Predictions of a model fitted to DFT for materials that may not exist (not first-principles results):

With ML-r²SCAN, we obtain for Mg5PtSi2 [Immm] a wavelength at the reflectance minimum of 585 nm.
Calculations on IrHf2B2 [P4/mbm] with ML-r²SCAN yield a wavelength at the reflectance minimum of 517 nm.